Formula  Symmetry  Case  Functional  Energy of formation [eV]
intermetallic Ta₂NbW₃  Cmmm, no. 65  V(Ta)⁰, Ta-rich  ML-DFT (r2SCAN)  4.11